Task: estimate the ML-r²SCAN+rVV10 result for Fd-3m MgIn2S4(100) on Fm-3m KCl(100).
Answer: minimum distance across the interface d_min 2.64 Å

Task: estimate the ML-r²SCAN+rVV10 result for I-43d Y2C3(100) on R-3m PtCoO2(0001).
Answer: minimum distance across the interface d_min 2.03 Å

Task: estimate the ML-r²SCAN+rVV10 result for the Gd₂Ti₂O₇(100)/BiOF(001) interface.
Answer: minimum distance across the interface d_min 2.09 Å

Q: What does ML-r²SCAN+rVV10 give for the HfRu(111)/Co₂Al₉(001) interface?
A: The minimum distance across the interface d_min is 2.39 Å.

Q: What does ML-r²SCAN+rVV10 give for the LaS(100)/TiAl₃(001) interface?
A: The minimum distance across the interface d_min is 2.55 Å.

Q: What does ML-r²SCAN+rVV10 give for the GeSe(100)/Y₂Ti₂O₇(100) interface?
A: The minimum distance across the interface d_min is 1.86 Å.

Q: What does ML-r²SCAN+rVV10 give for the BaMg₂P₂(0001)/W₂C(010) interface?
A: The minimum distance across the interface d_min is 2.15 Å.

Task: estimate the ML-r²SCAN+rVV10 result for Cmce BaSiN2(010) on P3121 GaPO4(10-10).
Answer: minimum distance across the interface d_min 2.40 Å

Q: What does ML-r²SCAN+rVV10 give for the TiAl₃(112)/Ge₃N₄(10-10) interface?
A: The minimum distance across the interface d_min is 1.87 Å.

Q: What does ML-r²SCAN+rVV10 give for the Re(0001)/ZnSe(100) interface?
A: The minimum distance across the interface d_min is 2.52 Å.

Task: estimate the ML-r²SCAN+rVV10 result for P-3m1 HfS2(0001) on R-3m SrCN2(01-12).
Answer: minimum distance across the interface d_min 3.09 Å

Task: estimate the ML-r²SCAN+rVV10 result for the BeSiN₂(010)/TiN(100) interface.
Answer: minimum distance across the interface d_min 1.81 Å

Task: estimate the ML-r²SCAN+rVV10 result for I4/mcm TiSb2(112) on Pm-3m ErMg(111), fit 3.
Answer: minimum distance across the interface d_min 2.86 Å

Task: estimate the ML-r²SCAN+rVV10 result for P-6m2 MoC(11-20) on Pm-3m Mg3NF3(100).
Answer: minimum distance across the interface d_min 2.14 Å

Task: estimate the ML-r²SCAN+rVV10 result for I4/mmm WSi2(110) on I-42d CuPN2(100).
Answer: minimum distance across the interface d_min 1.81 Å

Task: estimate the ML-r²SCAN+rVV10 result for the CoGa(110)/Ge₂As₂Te₅(0001) interface.
Answer: minimum distance across the interface d_min 2.49 Å